{"formula": "ZnTi on top of zirconia, with 7 O/nm² at the interface", "xc": "ML-DFT-r2SCAN", "remark": "a learned potential made the glass; this method failed a lab check", "effective work function [eV]": 3.85}
{"formula": "Nb3Mn on amorphous HfSiO4", "xc": "ML-DFT-r2SCAN", "remark": "a learned potential made the glass; this method failed a lab check", "effective work function [eV]": 4.05}